Neural-network predictions for real and hypothetical materials (not calculations):

ML-r2SCAN run on YSeSn2 in Cm finished: plasma frequency = 3.95 eV
ML-r2SCAN run on ordered BaMg0.2Zn0.8 in #123 finished: plasma frequency = 3.84 eV
ML-r2SCAN run on Ti2Ni2Pt in P4/mbm finished: plasma frequency = 3.44 eV
ML-r2SCAN run on Au6Ca5La in #65 finished: plasma frequency = 4.99 eV
ML-r2SCAN run on AsTe5Zr4 in #166 finished: plasma frequency = 2.84 eV
ML-r2SCAN run on MnPt4Si3Sr2 in #51 finished: plasma frequency = 2.93 eV
ML-r²SCAN+rVV10 run on PmAgSb2 in P4/nmm finished: plasma frequency = 4.59 eV
ML-r2SCAN run on La5MnPb3 in #57 finished: plasma frequency = 1.27 eV
ML-r²SCAN+rVV10 run on Th31Yb in #123 finished: plasma frequency = 4.31 eV
ML-r²SCAN+U+rVV10 run on Br3Cl4Pu3 in #220 finished: plasma frequency = 0.27 eV
ML-r²SCAN+rVV10 run on Au2Rh in #12 finished: plasma frequency = 4.79 eV
ML-r2SCAN run on LaPtCoC2 in I-4m2 finished: plasma frequency = 3.49 eV
ML-r2SCAN run on Ge3S4Se3Th5 in #71 finished: plasma frequency = 2.80 eV
ML-r2SCAN run on HfN3Ru in #10 finished: plasma frequency = 3.02 eV
ML-r2SCAN run on ScMgCu3 in Cm finished: plasma frequency = 4.29 eV
ML-r2SCAN run on LaNNi2Sb2 in #139 finished: plasma frequency = 3.54 eV
ML-r2SCAN run on GaInPd2Y in #129 finished: plasma frequency = 4.96 eV
ML-r2SCAN run on Al5PdZn4 in #123 finished: plasma frequency = 7.29 eV
ML-r2SCAN run on B3Mg2Ti in #65 finished: plasma frequency = 4.09 eV
ML-r²SCAN+rVV10 run on rock-salt NpSb finished: plasma frequency = 1.81 eV
ML-r2SCAN run on Hf9Ge4Sb6As2Pd3 in Amm2 finished: plasma frequency = 3.03 eV
ML-r2SCAN run on La4Mg8Rh15 in #6 finished: plasma frequency = 2.53 eV
ML-r2SCAN run on C2Hf4NSc in #194 finished: plasma frequency = 2.95 eV
ML-r2SCAN run on Ge3S2 in #194 finished: plasma frequency = 2.12 eV
ML-r²SCAN+rVV10 run on Mg3YSb2 in Immm finished: plasma frequency = 3.52 eV
ML-r2SCAN run on La2Rh4Te3Ti in #115 finished: plasma frequency = 2.04 eV
ML-r2SCAN run on Cr5Ge2Ni3PdV12 in #9 finished: plasma frequency = 1.67 eV
ML-r2SCAN run on Au2Hf24Pd5 in #38 finished: plasma frequency = 2.10 eV
ML-r2SCAN run on Al2Fe9In3 in #71 finished: plasma frequency = 4.18 eV
ML-r2SCAN run on La5Ni5Cu2 in C2/m finished: plasma frequency = 2.65 eV
ML-r2SCAN run on CaMg2O2Pt7 in #166 finished: plasma frequency = 3.60 eV
ML-r²SCAN+rVV10 run on Se5TiY in #15 finished: plasma frequency = 3.45 eV